amorphous hafnium-antimony-sulfur (35 at.% Hf, 20 at.% Sb and 45 at.% S) / ML-r2SCAN+rVV10 (remark: a learned potential made the glass) / formation energy -1.2 eV/atom
amorphous H56Ga17Mg17B10 oxynitride with 20% N / ML-r2SCAN+rVV10 (remark: a learned potential made the glass) / formation energy -1.8 eV/atom